Estimated by a model fitted to DFT

surrogate DFT-HSE06 run on quartz (SiO₂) [P3₂21], Ca–N complex (Ca(Si)–Nᵢ) finished: pairing energy ((Ca(Si)-Nᵢ)[0] from Ca(Si)[-] + Nᵢ[+], isolated defects minus complex) = 3.44 eV
ML-estimated DFT-HSE06 run on Si, C–Co complex (C(Si)–Coᵢ) finished: pairing energy ((C(Si)-Coᵢ)[+] from C(Si)[0] + Coᵢ[+], isolated defects minus complex) = -0.11 eV
estimated DFT-HSE06 run on 2H-MoS2 [P63/mmc], F on S's site next to Nb on Mo's site finished: pairing energy ((F(S)-Nb(Mo))[0] from F(S)[+] + Nb(Mo)[-], isolated defects minus complex) = 0.79 eV
ML-predicted DFT-HSE06 run on m-ZrO₂, Ge–In complex (GeZr–InZr) finished: pairing energy ((Ge(Zr)-In(Zr))[+] from Ge(Zr)[+] + In(Zr)[0], isolated defects minus complex) = 0.42 eV
surrogate DFT-HSE06 run on monoclinic indium gallium zinc oxide (InGaZnO₄) [P2/m], In–Mn complex (InZn–MnZn), ordered alloy structure (remark: shallow levels aren't counted) finished: (2+/+) level's depth below the conduction band minimum = 2.19 eV
estimated DFT-HSE06 run on zinc-blende Si₀.₅Ge₀.₅ [F-43m], Se–H complex (Se(Si)–Hᵢ), ordered alloy structure finished: pairing energy (neutral defects, isolated defects minus complex) = 1.29 eV
ML-predicted DFT-HSE06 run on gallium arsenide (GaAs), Mo–S complex (MoGa–SAs) finished: pairing energy (neutral defects, isolated defects minus complex) = 0.98 eV
estimated DFT-HSE06 run on zircon (ZrSiO₄), vacancy–Li complex (V(O)–Liᵢ) finished: pairing energy (Fermi level at the valence band maximum, isolated defects minus complex) = -0.29 eV
estimated DFT-HSE06 run on θ-Al₂O₃ [C2/m], Be–N complex (BeAl–NO) (remark: shallow levels aren't counted) finished: (+/0) level relative to the valence band maximum = 1.58 eV
estimated DFT-HSE06 run on CdTe [F-43m], Ar migration by the interstitial mechanism, zinc-blende, charge 0 finished: migration barrier = 0.76 eV
ML-DFT-HSE06 run on 4H-SiC, diffusion of the Bi(C)-V(C) complex, 2+ charge state finished: migration barrier = 6.7 eV
ML-predicted DFT-HSE06 run on β-Si₃N₄, Mg–Sn complex (MgSi–SnSi) finished: pairing energy ((Mg(Si)-Sn(Si))[+] from Mg(Si)[0] + Sn(Si)[0] + h⁺, isolated defects minus complex) = 0.39 eV
estimated DFT-HSE06 run on cubic Y2O3 [Ia-3], Ca on Y's site next to interstitial Co (remark: shallow levels aren't counted) finished: (2+/+) level relative to the valence band maximum = 1.24 eV
ML-DFT-HSE06 run on monoclinic HfO₂, C–Cd complex (CO–CdHf) finished: pairing energy ((C(O)-Cd(Hf))[3-] from C(O)[-] + Cd(Hf)[2-], isolated defects minus complex) = -0.19 eV
ML-predicted DFT-r2SCAN run on zinc-blende BAs, interstitial vanadium diffusion, neutral charge state finished: migration barrier = 2.52 eV
ML-estimated DFT-HSE06 run on CaF2 [Fm-3m], S on F's site next to a vacancy of Ca (remark: shallow levels aren't counted) finished: (-/2-) level relative to the valence band maximum = 5.15 eV
ML-estimated DFT-HSE06 run on tetragonal rutile SnO₂, In–Ti complex (InSn–TiSn) finished: pairing energy (Fermi level in the middle of the gap, isolated defects minus complex) = 0.15 eV
ML-predicted DFT-HSE06 run on zinc oxide (ZnO), P–S complex (PZn–SO) finished: pairing energy (Fermi level in the middle of the gap, isolated defects minus complex) = -0.08 eV
ML-predicted DFT-HSE06 run on gallium nitride (GaN), Na–Be complex (Na(Ga)–Beᵢ) finished: pairing energy (neutral defects, isolated defects minus complex) = 7.76 eV
ML-DFT-HSE06 run on gallium antimonide (GaSb), C–Cu complex (CGa–CuGa) finished: pairing energy ((C(Ga)-Cu(Ga))[-] from C(Ga)[+] + Cu(Ga)[2-], isolated defects minus complex) = 0.56 eV
surrogate DFT-HSE06 run on wurtzite AlN [P63mc], O on N's site next to Sb on Al's site (remark: shallow levels aren't counted) finished: (3+/+) level relative to the valence band maximum = 2.19 eV
estimated DFT-HSE06 run on zinc-blende ZnSe [F-43m], Ca on Zn's site next to interstitial F finished: pairing energy (neutral defects, isolated defects minus complex) = 0.39 eV
ML-estimated DFT-r2SCAN run on WC-type TaN, diffusion of the Mn(N)-V(N) complex finished: migration barrier = 4.76 eV
ML-estimated DFT-HSE06 run on InGaAs2 [P-4m2], Co migration by the interstitial mechanism, ordered zinc-blende, charge 0 finished: migration barrier = 0.31 eV